# Surrogate-model predictions for possibly hypothetical materials (not calculations)

ML-r2SCAN+rVV10 with HSE06 band edges gives Rb2O (110) (Fm-3m) deposited on YScO3 (110) (Pnma) an E_v(film) - E_v(substrate) of 1.55 eV. ML-r2SCAN with HSE06's shift gives amorphous As51Sb17Si32 (remark: a learned potential made the glass; this method failed a lab check) a predicted band gap energy by the Tauc method of 0.76 eV. ML-r2SCAN+rVV10 gives the CsRb7Mg8Bi8 (001) surface in #5 (from the bulk band edges) a VBM depth below vacuum of 2.04 eV. ML-r2SCAN gives the (110) surface of CaYAg2 in Ama2 a surface energy σ of 0.85 J/m².